Estimates, from a fitted model

ML-estimated high-frequency dielectric constant
Be2Sb2Se5 = 9.5
BeSi3S7 = 4.46
cadmium manganese selenide Cd0.72Mn0.28Se = 6.0
As2Hg = 15.5
ErMnAsO = 8.3
BSb0.3P0.7 = 9.4
BaCl2H12S6 = 3.09
ZnF4Cs2 (I4/mmm, #139) = 2.26
Fe4H2O7 = 5.2
lead magnesium vanadium oxide PbMg2V2O8 = 4.04
niobium nickel sulfide Nb2NiS5 = 22.7
Ba3Sr2Fe2F16 = 2.31
GeAgS4PbAu = 8.1
lithium gadolinium zirconium fluoride Li4GdZrF11 = 2.16
Dy3In2O7 = 3.81
Rb2SnC4O8 = 2.78